Ba2In2O4(O2) (Amm2) was studied in ML-r2SCAN, quasi-harmonic to first order, where its mean linear thermal expansion at 300 K by r2SCAN equals 12.6 10⁻⁶/K.
Pd3AuAl2 (P21/m) was studied in ML-r2SCAN, quasi-harmonic to first order, where its mean linear thermal expansion at 300 K by r2SCAN equals 12.9 10⁻⁶/K.
Within ML-DFT-r2SCAN, Ta₈O (tantalum oxide) (I4/mmm, tetragonal) is found to have a mean linear thermal expansion at 300 K of 6.1 ppm/K.
Ti₃GaC₄ (titanium gallium carbide) (P2₁2₁2, orthorhombic) was studied in ML-DFT-r2SCAN, where its mean linear thermal expansion at 300 K equals 7.3 ppm/K.
Fe₃CaTi₄O₁₄ (iron calcium titanium oxide) (R3̄m, rhombohedral) was studied in ML-r2SCAN, quasi-harmonic to first order, where its mean linear thermal expansion at 300 K by r2SCAN equals 11.5 10⁻⁶/K.
CrFeCo intermetallic (P3m1, trigonal) was studied in ML-r2SCAN, quasi-harmonic to first order, where its mean linear thermal expansion at 300 K by r2SCAN equals 11.1 10⁻⁶/K.
La₄ZrHg₂WO₁₃ (Pnma, orthorhombic) was studied in ML-DFT-r2SCAN, where its mean linear thermal expansion at 300 K equals 8.1 ppm/K.
Al4Sb3N (P-43m) was studied in ML-DFT-r2SCAN, where its mean linear thermal expansion at 300 K equals 6.0 ppm/K.
CoB₄ (cobalt boride) (Pnnm, orthorhombic) was studied in ML-DFT-r2SCAN, where its mean linear thermal expansion at 300 K equals 6.6 ppm/K.
LuGa₇O₁₂ (lutetium gallium oxide) (R3̄c, rhombohedral) was studied in ML-r2SCAN, quasi-harmonic to first order, where its mean linear thermal expansion at 300 K by r2SCAN equals 7.1 10⁻⁶/K.
Within ML-r2SCAN, quasi-harmonic to first order, Co₈O (cobalt oxide) (P4₂/mnm, tetragonal) is found to have a mean linear thermal expansion at 300 K by r2SCAN of 11.5 10⁻⁶/K.
Within ML-DFT-r2SCAN, Ba₂NbPN₂ (P4̄, tetragonal) is found to have a mean linear thermal expansion at 300 K of 9.4 ppm/K.
Within ML-r2SCAN, quasi-harmonic to first order, Ta₄Be₃Al₄V₂ intermetallic (P3̄m1, trigonal) is found to have a mean linear thermal expansion at 300 K by r2SCAN of 7.4 10⁻⁶/K.
Within ML-r2SCAN, quasi-harmonic to first order, La₂Pt₃InSn₄ intermetallic (P4̄m2, tetragonal) is found to have a mean linear thermal expansion at 300 K by r2SCAN of 12.0 10⁻⁶/K.
Ag₆Re₂O₈TeSe (P2₁/c, monoclinic) was studied in ML-DFT-r2SCAN, where its mean linear thermal expansion at 300 K equals 14.7 ppm/K.
Within ML-r2SCAN+rVV10, K₄SbAs₃ (P4̄3m, cubic) is found to have a mean linear thermal expansion at 300 K of 26.5 ppm/K.
Within ML-DFT-r2SCAN, LaScZn3 (P63/mmc) is found to have a mean linear thermal expansion at 300 K of 15.0 ppm/K.
Rb2Al2Ge3S6 (I-42d) was studied in ML-r2SCAN+rVV10, quasi-harmonic to first order, where its mean linear thermal expansion at 300 K by r2SCAN equals 18.2 10⁻⁶/K.
Within ML-DFT-r2SCAN, ZrNiAuAl intermetallic (P3̄m1, trigonal) is found to have a mean linear thermal expansion at 300 K of 9.8 ppm/K.
Within ML-r2SCAN+rVV10, quasi-harmonic to first order, ScTlTe₃ (scandium thallium telluride) (R3m, rhombohedral) is found to have a mean linear thermal expansion at 300 K by r2SCAN of 14.3 10⁻⁶/K.
Within ML-r2SCAN, quasi-harmonic to first order, Y₂ZrN₃ (yttrium zirconium nitride) (I4/mmm, tetragonal) is found to have a mean linear thermal expansion at 300 K by r2SCAN of 7.7 10⁻⁶/K.
Within ML-r2SCAN, quasi-harmonic to first order, Zr₃TiO₈ (zirconium titanium oxide) (I4̄2m, tetragonal) is found to have a mean linear thermal expansion at 300 K by r2SCAN of 9.5 10⁻⁶/K.
Hf6C5As2 (R-3m) was studied in ML-r2SCAN, quasi-harmonic to first order, where its mean linear thermal expansion at 300 K by r2SCAN equals 6.4 10⁻⁶/K.
Ce4Mn3SbO12 (R-3) was studied in ML-r2SCAN, quasi-harmonic to first order, where its mean linear thermal expansion at 300 K by r2SCAN equals 10.0 10⁻⁶/K.